Properties predicted by machine learning (not first-principles results):

Calculations on a crystalline W3Mo electrode on a-ZrO2, with 2 interfacial O atoms per nm² with ML-r²SCAN (remark: a learned potential made the glass; this method failed a lab check) yield an effective work function of 4.04 eV.
With ML-r²SCAN, we obtain for a BaZn electrode on a-Al2O3 (remark: a learned potential made the glass; this method failed a lab check) an effective work function of 3.26 eV.
Calculations on a largely disordered CdLu electrode on a-HfO2 with ML-r²SCAN (remark: a learned potential made the glass; this method failed a lab check) yield an effective work function of 3.35 eV.
With ML-r²SCAN, we obtain for a HfOs electrode on a-ZrO2 (remark: a learned potential made the glass; this method failed a lab check) an effective work function of 3.78 eV.
Calculations on a Ti3Ba electrode on a-Al2O3 with ML-r²SCAN (remark: a learned potential made the glass; this method failed a lab check) yield an effective work function of 3.22 eV.
With ML-r²SCAN, we obtain for a crystalline TaRu electrode on a-HfSiO4 (remark: a learned potential made the glass; this method failed a lab check) an effective work function of 4.39 eV.
Calculations on a crystalline V3AlN4 electrode on a-ZrO2 with ML-r²SCAN (remark: a learned potential made the glass; this method failed a lab check) yield an effective work function of 3.71 eV.
With ML-r²SCAN, we obtain for an OsRh electrode on a-HfO2 (remark: a learned potential made the glass; this method failed a lab check) an effective work function of 4.57 eV.
Calculations on largely disordered AlHf on amorphous Al2O3 with 4.5 O/nm² between them with ML-r²SCAN (remark: a learned potential made the glass; this method failed a lab check) yield an effective work function of 3.48 eV.
With ML-r²SCAN, we obtain for a CdTa electrode on a-SiO2 (remark: a learned potential made the glass; this method failed a lab check) an effective work function of 3.78 eV.
With ML-r²SCAN, we obtain for a MgGa electrode on a-HfO2 (remark: a learned potential made the glass; this method failed a lab check) an effective work function of 3.33 eV.
With ML-r²SCAN, we obtain for crystalline TiCdN2 on amorphous Al2O3 with 4.5 O/nm² between them (remark: a learned potential made the glass; this method failed a lab check) an effective work function of 4.86 eV.